hexagonal CaNi$_3$Se$_4$ (space group P$\bar{6}$m2, hexagonal) by ML-r²SCAN+rVV10 (remark: without LO-TO splitting) → maximum zone-center phonon frequency (no LO-TO splitting) 276 1/cm
tetragonal CuGaMg$_2$Te$_4$ (space group I$\bar{4}$2m, tetragonal) by ML-r2SCAN meta-GGA → estimated bandgap energy 1.38 eV
non-crystalline S$_{81}$Se$_{15}$Sn$_4$ by ML-r²SCAN+rVV10 (remark: a learned potential made the glass) → Young's modulus 10.6 GPa
a-W$_{60}$Ir$_{28}$Pt$_{12}$ by ML-r2SCAN meta-GGA (remark: a learned potential made the glass; the modulus is about 15% above a fully relaxed glass's) → Young's modulus 215 GPa